At the ML-r2SCAN level, an isolated Sb solute atom in niobium in Im-3m, No. 229 shows a heat of solution from its element of -1.06 eV.
At the ML-HSE06+SOC level, InAlSb (In content 18.75%)/ZnTe on a (001) GaSb substrate (remark: this method failed a lab check) shows an electron barrier from the first layer into the second of 0.09 eV.